Fm-3m copper(100) covered by P4mm barium titanate (100) by ML-r2SCAN+rVV10 (remark: this method failed a lab check) => work of separation 1.50 J m⁻²
a-Y–Si–Ta–O–N (15.8 at.% Y, 12.1 at.% Si, 8.8 at.% Ta, 50 at.% O and 13.3 at.% N) by an ML model of a learned potential => mass per unit volume 5.32 g/cm^3
2L-YSe₃ by ML-r2SCAN+rVV10 (remark: this method failed a lab check) => work of separation 0.372 J m⁻²
Y₉Al₂In₃Se₉ (space group Pm), (001) surface plane by ML-r2SCAN+rVV10 => surface energy 0.59 J m⁻²
a-La₂₇.₃Si₁₀.₆O₆₂.₁ by ML-HSE06 (remark: a learned potential made the glass) => predicted gap with tail states 5.27 eV
Ca₈Hf₂Mn₄Al₂Si₃C₂ (space group Cmcm) by ML-r2SCAN, from the Fermi surface => average Drude plasma frequency 1.56 eV
Sr₂Ta₂O₇ (space group Fd-3m), diffusion of interstitial strontium, ion charge: 2, path: the easiest by ML-HSE06 on a learned potential's paths => diffusion energy barrier 1.43 eV
B₇PH₇BrN₈F₈ (space group P-1) by ML-r2SCAN+rVV10 => average electron effective mass 2.9 m₀